# Learned estimates of DFT results for possibly hypothetical materials (not first-principles results)

FeAs on GaN(10-10) by ML-r2SCAN with HSE06 band edges (remark: this method failed a lab check) -> electron barrier 0.98 eV
ZrIr3 on GaAs(110) by ML-r2SCAN with HSE06 band edges (remark: this method failed a lab check) -> electron barrier 0.51 eV
GaN(0001)/ErPt₃ interface by ML-r2SCAN with HSE06 band edges (remark: this method failed a lab check; 4f levels left out) -> electron barrier 1.32 eV
Si(110)/Lu₅Si₃ interface by ML-r2SCAN with HSE06 band edges (remark: this method failed a lab check) -> electron barrier 0.34 eV
InAs(001)/MgIn interface by ML-r2SCAN with HSE06 band edges (remark: this method failed a lab check) -> electron barrier -0.59 eV
CdZnTe₂(001)/Pt₃Pb interface by ML-r2SCAN with HSE06 band edges (remark: this method failed a lab check) -> electron barrier 0.69 eV
GaN(0001)/NiGe interface by ML-r2SCAN with HSE06 band edges (remark: this method failed a lab check) -> electron barrier 1.18 eV
CdZnTe₂(001)/TaPd₃ interface by ML-r2SCAN with HSE06 band edges (remark: this method failed a lab check) -> electron barrier 0.82 eV
Ga₂AsP(001)/VPt₂ interface by ML-r2SCAN with HSE06 band edges (remark: this method failed a lab check) -> electron barrier 1.07 eV
InGaP₂(110)/Ta₅B₆ interface by ML-r2SCAN with HSE06 band edges (remark: this method failed a lab check) -> electron barrier 0.76 eV
N-terminated diamond(111)/Cr₃Si interface by ML-r2SCAN with HSE06 band edges (remark: this method failed a lab check) -> electron barrier 2.26 eV
Ti5Sn3 on Ge(001) by ML-r2SCAN with HSE06 band edges (remark: this method failed a lab check) -> electron barrier 0.56 eV
CdSe(0001)/ScPt₃ interface by ML-r2SCAN with HSE06 band edges (remark: this method failed a lab check) -> electron barrier -0.30 eV
InGaAs₂(001)/TiIr interface by ML-r2SCAN with HSE06 band edges (remark: this method failed a lab check) -> electron barrier -0.18 eV
AlN(0001̄)/NiP interface by ML-r2SCAN with HSE06 band edges (remark: this method failed a lab check) -> electron barrier 2.12 eV
c-BN(001)/Ti₂Ga interface by ML-r2SCAN with HSE06 band edges (remark: this method failed a lab check) -> electron barrier 2.94 eV
ScB2 on InGaAs2(001) by ML-r2SCAN with HSE06 band edges (remark: this method failed a lab check) -> electron barrier -0.17 eV
3C-SiC(001)/PtZn interface by ML-r2SCAN with HSE06 band edges (remark: this method failed a lab check) -> electron barrier 0.72 eV
ZrPd3 on GaN(0001) by ML-r2SCAN with HSE06 band edges (remark: this method failed a lab check) -> electron barrier 1.22 eV
GaAs(110)/ZrAl₃ interface by ML-r2SCAN with HSE06 band edges (remark: this method failed a lab check) -> electron barrier 0.53 eV
AlN(101̄0)/CuAl₂ interface by ML-r2SCAN with HSE06 band edges (remark: this method failed a lab check) -> electron barrier 2.55 eV
CdSe(101̄0)/YRh₅ interface by ML-r2SCAN with HSE06 band edges (remark: this method failed a lab check) -> electron barrier -0.25 eV
GaN(0001̄)/Sn₄As₃ interface by ML-r2SCAN with HSE06 band edges (remark: this method failed a lab check) -> electron barrier 1.23 eV
Ge(110)/Ti₂Ga₃ interface by ML-r2SCAN with HSE06 band edges (remark: this method failed a lab check) -> electron barrier 0.48 eV
NiBi2 on ZnO(000-1) by ML-r2SCAN with HSE06 band edges (remark: this method failed a lab check) -> electron barrier 0.54 eV
InP(110)/HfB₂ interface by ML-r2SCAN with HSE06 band edges (remark: this method failed a lab check) -> electron barrier 0.29 eV
ZnO(0001)/HfIr₃ interface by ML-r2SCAN with HSE06 band edges (remark: this method failed a lab check) -> electron barrier -0.71 eV
InAlAs₂(001)/Cr₃Ga interface by ML-r2SCAN with HSE06 band edges (remark: this method failed a lab check) -> electron barrier 0.54 eV
SiGe(001)/Yb₃Ge₅ interface by ML-r2SCAN with HSE06 band edges (remark: this method failed a lab check) -> electron barrier 0.37 eV
3C-SiC(001)/NiSi₂ interface by ML-r2SCAN with HSE06 band edges (remark: this method failed a lab check) -> electron barrier 0.36 eV
GaP(001)/Ti₃Sb interface by ML-r2SCAN with HSE06 band edges (remark: this method failed a lab check) -> electron barrier 1.07 eV
3C-SiC(110)/PtBi₂ interface by ML-r2SCAN with HSE06 band edges (remark: this method failed a lab check) -> electron barrier 0.71 eV